| crystal | space group | theory | remark | result |
|---|---|---|---|---|
| BaFeTeO6 | P312 | ML-r2SCAN+U and HSE06 | - | static k value 12.5 |
| Hg₂ScHS₃ | I4̄3d | ML-DFT-r2SCAN | - | ion-clamped dielectric constant (r²SCAN) 8.2 |
| amorphous AlSnInO<sub>x</sub> (Al:Sn:In = 60:24:16) | - | ML-DFT-r2SCAN | a learned potential made the glass | low-frequency dielectric constant 11.4 |
| interface of Ca<sub>0.5</sub>Pb<sub>0.5</sub>Zr<sub>0.25</sub>Ti<sub>0.75</sub>O<sub>3</sub> with SrZrO<sub>3</sub> on Ca<sub>0.5</sub>Pb<sub>0.5</sub>Zr<sub>0.5</sub>Hf<sub>0.5</sub>O<sub>3</sub>(001) | - | an ML model of a dielectric-dependent hybrid + spin-orbit coupling | this method failed a lab check | CBO (SrZrO<sub>3</sub> − Ca<sub>0.5</sub>Pb<sub>0.5</sub>Zr<sub>0.25</sub>Ti<sub>0.75</sub>O<sub>3</sub>) 1.77 eV |